1L-SnS/Ta(100) interface
functional: ML-r2SCAN+rVV10
unrelaxed work of separation W<sub>sep</sub>: 5.0 J m-2

1L-h-BN/Mg(0001) interface
functional: ML-r2SCAN+rVV10
unrelaxed work of separation W<sub>sep</sub>: 0.2 J m-2

1L-ZrNCl/Pb(110) interface
functional: ML-r2SCAN+rVV10
unrelaxed work of separation W<sub>sep</sub>: 0.3 J m-2

1L-GeS/WSi<sub>2</sub>(110) interface
functional: ML-r2SCAN+rVV10
unrelaxed work of separation W<sub>sep</sub>: 1.6 J m-2

1L-SnO/Sb(01-12) interface
functional: ML-r2SCAN+rVV10
unrelaxed work of separation W<sub>sep</sub>: 0.3 J m-2

1L-h-BN/Ru(10-10) interface
functional: ML-r2SCAN+rVV10
unrelaxed work of separation W<sub>sep</sub>: 0.7 J m-2

1L-BiOI/VN(100) interface
functional: ML-r2SCAN+rVV10
unrelaxed work of separation W<sub>sep</sub>: 0.4 J m-2

1L-InSe/In(001) interface
functional: ML-r2SCAN+rVV10
unrelaxed work of separation W<sub>sep</sub>: 0.3 J m-2

1L-BiOI/Mg(0001) interface
functional: ML-r2SCAN+rVV10
unrelaxed work of separation W<sub>sep</sub>: 0.3 J m-2

1L-SnSe/Cu(110) interface
functional: ML-r2SCAN+rVV10
unrelaxed work of separation W<sub>sep</sub>: 1.6 J m-2

1L-ZrSe<sub>2</sub>/NbS<sub>2</sub> interface
functional: ML-r2SCAN+rVV10
unrelaxed work of separation W<sub>sep</sub>: 0.3 J m-2

1L-Sb<sub>2</sub>Te<sub>3</sub>/W(111) interface
functional: ML-r2SCAN+rVV10
unrelaxed work of separation W<sub>sep</sub>: 3.8 J m-2

monolayer ZrSe3 on PtTe
functional: ML-r2SCAN+rVV10
unrelaxed work of separation W<sub>sep</sub>: 0.3 J m-2

1L-WSSe (S side down)/Zn(0001) interface
functional: ML-r2SCAN+rVV10
unrelaxed work of separation W<sub>sep</sub>: 0.4 J m-2

1L-GaSe/Rh(111) interface
functional: ML-r2SCAN+rVV10
unrelaxed work of separation W<sub>sep</sub>: 1.2 J m-2

1L-ZrSe<sub>2</sub>/Ag(110) interface
functional: ML-r2SCAN+rVV10
unrelaxed work of separation W<sub>sep</sub>: 0.9 J m-2

1L-ZrNCl/Zn(10-10) interface
functional: ML-r2SCAN+rVV10
unrelaxed work of separation W<sub>sep</sub>: 0.3 J m-2

1L-arsenene/Ca<sub>2</sub>N interface
functional: ML-r2SCAN+rVV10
unrelaxed work of separation W<sub>sep</sub>: 1.7 J m-2

1L-BiOBr/TaN(100) interface
functional: ML-r2SCAN+rVV10
unrelaxed work of separation W<sub>sep</sub>: 0.9 J m-2

1L-ZrS<sub>3</sub>/HfSiS interface
functional: ML-r2SCAN+rVV10
unrelaxed work of separation W<sub>sep</sub>: 0.3 J m-2

monolayer HfSe2 on Tl(0001)
functional: ML-r2SCAN+rVV10
unrelaxed work of separation W<sub>sep</sub>: 0.5 J m-2

1L-WS<sub>2</sub>/Ni(100) interface
functional: ML-r2SCAN+rVV10
unrelaxed work of separation W<sub>sep</sub>: 1.5 J m-2

1L-MoS<sub>2</sub>/RhTe<sub>2</sub> interface
functional: ML-r2SCAN+rVV10
unrelaxed work of separation W<sub>sep</sub>: 0.3 J m-2

1L-ZrNCl/1T-TaS<sub>2</sub> interface
functional: ML-r2SCAN+rVV10
unrelaxed work of separation W<sub>sep</sub>: 0.2 J m-2